formula & space group & system & method & remark & result \\
\hline
Rh$_7$AuF$_{24}$ & No. 25 & - & ML-r²SCAN0 & - & estimated band gap 2.2 eV \\
Tl$_2$SeO$_3$ (thallium(I) selenite) & No. 12 & - & ML-r²SCAN+rVV10 & - & shear modulus 9 GPa \\
amorphous SiO2/HfO2 with an oxide layer of 50% In and 50% Yb & - & - & ML-r²SCAN & a learned potential made the glass; this method failed a lab check; the HfO2 is largely crystalline & threshold shift -0.17 V \\
AuTa11N12 & R32 & - & ML-r²SCAN & - & estimated band gap 0.0 eV \\
Fe$_2$Mn$_2$Dy(103) surface & No. 139 & - & ML-RPBE & - & adsorption energy of S by RPBE -2.7 eV \\
NaNi2Se3 & P-3m1 & - & ML-r²SCAN & - & mean lattice thermal conductivity with one isotope of each element at 300 K by the Boltzmann equation in r2SCAN 3 W/(m K) \\
a-Al$_{24}$As$_{23}$S$_{13}$Se$_{40}$ & - & - & an ML model of a learned potential & - & density 3.7 g/cm³ \\
B$_{18}$Fe$_{49}$Zr$_{33}$ metallic glass & - & - & ML-r²SCAN & a learned potential made the glass; the modulus is about 15% above a fully relaxed glass's & Young's modulus 118 GPa \\
GaN channel with an a-Zn$_{0.9}$Hf$_{0.1}$O$_{1.1}$ dielectric & - & - & ML-r²SCAN with hybrid band edges & a learned potential made the glass; this method failed a lab check & electron barrier -0.4 eV \\
Ta3Pt on amorphous ZrO2 with 4.5 O/nm² between them & - & - & ML-r²SCAN & a learned potential made the glass & unrelaxed work of separation 3.7 J/m² \\
MgAu on 3C-SiC (100) & - & - & ML-r²SCAN with HSE06 band edges & this method failed a lab check & electron barrier 0.5 eV \\
PdBiO$_3$ & No. 11 & oxygen interstitial & ML-r²SCAN with HSE06 band edges & further charges may be stable & transition level above valence band (0/-1) 0.9 eV \\
Ag$_2$Zn$_2$MgGeTe$_6$ & No. 1 & - & ML-r²SCAN & - & estimated band gap 0.7 eV \\
Ni$_2$IO$_6$ & No. 58 & - & ML-r²SCAN+U & - & shear modulus 68 GPa \\
SrTcO3 & Imma & Sr vacancy, in the growth that favours it most & ML-r²SCAN with HSE06 band edges & further charges may be stable & formation energy with Fermi level in mid gap 1.1 eV \\
Zr$_3$N$_4$ (zirconium(IV) nitride) & No. 220 & substitutional silicon impurity at the nitrogen site & ML-DD-RSH-CAM & further charges may be stable & transition level above valence band (+1/0) 1.2 eV \\
a-ZrO$_2$/AuRu interface & - & - & ML-r²SCAN & a learned potential made the glass & unrelaxed work of separation 0.6 J/m² \\
InAlAs$_2$ channel with an a-Lu$_2$Ti$_2$O$_7$ dielectric & - & - & ML-r²SCAN with hybrid band edges & a learned potential made the glass; this method failed a lab check & electron barrier 1.1 eV \\
Li2PdSiS4 & Cm & - & ML-HSE & - & estimated band gap 2.2 eV \\
a-Al$_2$O$_3$/ZrNb interface, with 7 interfacial O atoms per nm² & - & - & ML-r²SCAN & a learned potential made the glass & unrelaxed work of separation 2.5 J/m² \\
Ni$_9$Rh$_7$ & No. 139 & - & ML-r²SCAN & - & bulk modulus 230 GPa \\
Al$_2$ZnCd & No. 160 & - & ML-r²SCAN & - & shear modulus 25 GPa \\
a-Al$_2$O$_3$/AuZr interface, with 4.5 interfacial O atoms per nm² & - & - & ML-r²SCAN & a learned potential made the glass; this method failed a lab check & effective work function 4.1 eV \\
AuGeAs & C2 & S on As's site & ML-r²SCAN with HSE06 band edges & further charges may be stable & transition level above valence band (+1/0) 0.4 eV \\
Fe$_2$HoCaSi$_2$C & No. 8 & - & ML-r²SCAN & - & bulk modulus 99 GPa \\
Cd$_{0.75}$Mg$_{0.25}$Te/CdSe$_{0.375}$Te$_{0.625}$ heterostructure on CdTe(001) & - & - & ML-HSE06 with spin–orbit coupling & this method failed a lab check & hole barrier from the first layer into the second 0.0 eV \\
PtIrMgSc & No. 99 & - & ML-r²SCAN & - & resistivity at 300 K 6 μΩ cm \\
Zr2RhGa2 & C2/m & - & ML-r²SCAN & - & shear modulus 56 GPa \\
Tm$_2$Zn$_2$Sr$_3$ & No. 12 & - & ML-r²SCAN & - & bulk modulus 26 GPa \\
GeNbWO$_5$N & No. 1 & interstitial selenium atom & an ML model of the study of a defect (r²SCAN, against HSE06's band edges) & further charges may be stable & defect's formation energy in mid-gap, under the growth that favours it 2.9 eV \\
S impurity in Al at T = 750 K & - & - & ML-r²SCAN & - & free energy of segregation to grain boundaries -1.0 eV \\
BaSi$_2$Gd$_2$O$_8$ & No. 62 & calculated at 300 K & ML-r²SCAN & - & isotopically pure lattice thermal conductivity 2.5 W/(m K) \\